Estimated by a model fitted to DFT

* cubic MgAl2O4(111) on orthorhombic TlF3(010): ML-predicted r²SCAN+rVV10 work of separation 2 J/m2
* cubic ScSb(100) on tetragonal BaCu2O2(112): ML-predicted r²SCAN+rVV10 (remark: this method failed a lab check: work of separation) work of separation 1.5 J/m2
* Cd(0001)/B2O3(01−11) (trigonal boria type) stack: ML-predicted r²SCAN+rVV10 (remark: this method failed a lab check: a work of adhesion's change between two substrates) work of separation 0.2 J/m2
* rhombohedral Bi(01-15) on hexagonal SrAgP(0001): ML-predicted r²SCAN+rVV10 (remark: this method failed a lab check: work of separation) work of separation 1.1 J/m2